Estimates for ideal, clean interfaces

tetragonal TiH₂(101) deposited on hexagonal Nd(0001)
functional: ML-estimated r²SCAN+rVV10
ideal work of separation: 1.85 J/m²